compound; space group; functional; remark; result
tetragonal MoO2(100) on HfPdSn(100); -; ML-r2SCAN+rVV10 with HSE06 band edges; this method failed a lab check; hole barrier 0.21 eV
AlMnF6; P-1, no. 2; ML-r2SCAN shifted to the HSE06 gap; -; refractive index at 589 nm 1.49
La5ZrCu19P17; P-62m, no. 189; ML-r2SCAN; -; volume 16.0 Å³/atom
ordered Ba2.5Sr0.5Zn2; P4/mmm, no. 123; ML-r2SCAN; -; volume 38.6 Å³/atom
Cu6TiSi2S9; Cc, no. 9; ML-r2SCAN+rVV10; -; electron mass (along c) 3.4 m_e
Na2GaCS4; I-4; ML-r2SCAN shifted to the HSE06 gap; -; birefringence at long wavelengths 0.170
Al3BC3; Imm2, no. 44; ML-HSE06; -; estimated least direct gap 2.25 eV
La5Bi3; P63/mcm, no. 193; ML-r2SCAN+rVV10; -; cohesive energy with spin-orbit coupling 4.35 eV/atom
Ba6SiSnH5Ir; R-3m, no. 166; ML-r2SCAN; -; vibrational free energy (200 K) 33.0 meV/atom
Ti5Mn4NbAu13; Cm; ML-r2SCAN; -; density 13.4 g/cm³
YFeIn3; I-4m2, no. 119; ML-r2SCAN; -; interband ε2 (0.5 eV) 46
BaCaAuTc; Cmcm, no. 63; ML-HSE06; -; estimated band gap with spin-orbit coupling 0.00 eV